Output of a DFT surrogate for real and hypothetical materials (not calculations).

Crystal, Space group, Case, Method, Remark, Result
Zr-Ti-V-Zn compound Zr5Ti2V3Zn10, "Pmm2, #25", (1 1 1)-oriented surface, ML-DFT-r2SCAN, -, work function φ 3.86 eV
LaCuTeAu2Se3, P-1, Cu vacancy, ML-r²SCAN with HSE06 band edges, further charges may be stable, acceptor ionization energy (0/1−) 0.00 eV